Estimates, from a fitted model

For each compound: ML-estimated band gap [eV]; ML-estimated total thermal conductivity [W/(m K)]; ML-estimated bulk modulus K [GPa]; ML-estimated heat of formation [eV/atom]
Ba2CdSb2 = 0.75, 0.82, 33.9, -0.95
PS$_3$ (P2$_1$/m) = 2.90, 3.56, 9.9, -0.24
Ni0.95Ag0.05Se = 0.29, 8.3, 96, -0.37
Bi$_2$O$_{0.15}$S$_{2.85}$ = 1.20, 0.75, 38.7, -0.34
CsNa2AsS4 = 3.00, 0.96, 20.5, -0.99
Li$_{0.9}$K$_{0.1}$F (Fm$\bar{3}$m) = 12.30, 5.5, 60, -3.19
NaPEuS$_4$ = 2.36, 1.33, 29.0, -1.31
RbBa$_{0.3}$Sr$_{0.7}$B$_5$O$_9$ = 4.48, 2.49, 38.4, -2.77
In2PbSe4 = 1.17, 0.72, 41.6, -0.59
Ni$_{0.2}$Mg$_{0.8}$O = 4.50, 16.8, 163, -2.71
Gd$_2$HfS$_5$ = 1.54, 1.46, 89, -2.13
In0.28Ga0.72P = 2.19, 18.2, 82, -0.48
Hg3PS4Br = 2.58, 0.471, 31.2, -0.35
RbZn$_{1.9}$Mn$_{0.1}$BCl$_2$O$_3$ = 5.86, 2.22, 28.0, -2.10
Tl$_3$OI = 1.65, 0.494, 22.3, -0.65
Na$_{2.67}$Ag$_{0.33}$Bi$_2$Sb$_3$O$_{12}$ (C2/c) = 2.92, 1.69, 94, -1.63
EuAsS$_3$ (P2$_1$/c) = 1.59, 1.34, 39.3, -1.16
Y3Cu3P6S19 = 2.43, 1.95, 34.5, -0.89
Li$_{0.75}$Na$_{0.25}$InO$_2$ = 4.08, 3.78, 106, -1.99
Eu$_2$ZrSe$_2$S$_3$ = 1.14, 1.47, 64, -1.94
CeSSbSe$_2$ (P4/nmm) = 0.69, 0.63, 55, -1.29
Zn$_{0.986}$In$_{0.259}$Se$_{0.151}$S$_{0.604}$ = 1.82, 1.87, 57, -0.67
K$_3$CuTe$_5$ = 0.91, 0.97, 18.9, -0.68
GaSb$_{0.1}$As$_{0.9}$ = 1.13, 13.8, 72, -0.38
Rb$_6$SeI$_4$ = 3.51, 0.82, 12.5, -1.57
K$_{0.5}$Cs$_{0.5}$SmGeS$_4$ = 3.10, 0.96, 25.8, -1.48
Cs$_3$Nb$_2$PSe$_{11}$ = 1.49, 0.59, 15.7, -0.86
K$_2$MgSn$_2$S$_6$ = 2.61, 1.05, 22.6, -1.05
MnFe$_4$Te$_8$ = 0.15, 1.82, 49.8, -0.23
Ni0.96Nb0.04O = 3.70, 16.9, 189, -1.32
BaGe$_2$ZnO$_6$ = 4.30, 2.23, 81, -2.27
Ge0.89Sn0.11O2 = 4.39, 18.0, 152, -1.94